Surrogate-model predictions

When a cobalt atom at an interstitial site beside a S_Si substitution in silicon is calculated with surrogate HSE06, the binding energy evaluated at mid-gap is 0.56 eV.

When the nearest-neighbour configuration of the F_O substitutional defect and the Nb-on-Hf substitution in monoclinic HfO2 (P21/c) is calculated with surrogate HSE06, the complex binding energy, F_O(-1) + Nb_Hf(-1) → F_O–Nb_Hf(-2) is 0.27 eV.